Estimates for ideal, clean interfaces

* Fm-3m Ag(100) on P42/ncm AuBr(001): surrogate r2SCAN+rVV10 (remark: this method failed a lab check: work of separation) work of separation 0.57 J/m^2
* Ga (010)/baryte-structured BaSO4 (100): surrogate r2SCAN+rVV10 (remark: this method failed a lab check: a work of adhesion's change between two substrates) work of separation 0.57 J/m^2
* P63/mmc La(0001) on P3121 IrGe4(0001): surrogate r2SCAN+rVV10 work of separation 3.13 J/m^2
* orthorhombic SiS2 (010) deposited on tetragonal WO3 (001): surrogate r2SCAN+rVV10 work of separation 0.25 J/m^2